Neural-network predictions for possibly hypothetical materials (not simulated directly).

ML-r²SCAN+rVV10 with HSE06 band edges run on NbAs(101) (I41md)/CuScS2(11-20) (P3m1) (remark: this method failed a lab check) finished: Schottky barrier Φn = 0.70 eV
ML-r²SCAN+rVV10 with HSE06 band edges run on Cu6Sn5(100) (C2/c)/ScAlN2(100) (Pmc21) [wurtzite (11-20)] (remark: this method failed a lab check) finished: Schottky barrier Φn = 2.12 eV